These calculated values have been blurred a little, so none is exact

With approximate DFT-r2SCAN, we obtain for the S–vacancy pair moving on the O sublattice in rutile TiO$_{2}$ (charge state +2) a migration barrier (within the (0 0 1) plane) of 1.66 eV.
With approximate DFT-r2SCAN, we obtain for the O–vacancy pair moving on the Si sublattice in diamond-cubic Si (charge state -1, unpaired electrons: 1) (remark: The program warned of excitonic_instability at the lowest form or on the highest hop, so an electronic state may not be the lowest; In HSE06 the form with 3 unpaired electrons is 0.09 eV lower, and its own barrier is 2.28 eV) a migration barrier (in all three dimensions) of 2.12 eV.
Calculations on the Sc–vacancy pair moving on the B sublattice in zinc-blende BAs (charge state -3) with approximate DFT-HSE06 yield a migration barrier (in all three dimensions) of 3.55 eV.